| Compound | Space group | Functional | Remark | Result |
|---|---|---|---|---|
| WC (10-10) [P-6m2] on AlN (11-20) [P63mc] | - | ML-r²SCAN+rVV10 with HSE06 band edges | this method failed a lab check | Schottky barrier Φn 2.63 eV |
| RuAs2 (001) [Pnnm] deposited on CuBS2 (103) [I-42d], fit 2 | - | ML-r²SCAN+rVV10 with HSE06 band edges | - | VBO (film − the substrate) 0.65 eV |
| SrCaTeS | R3m, #160 | ML-HSE06 | - | electronic dielectric constant 5.08 |
| double perovskite CrMn2SbO6(001) slab | - | ML-r²SCAN+U | - | surface energy γ 1.34 J m⁻² |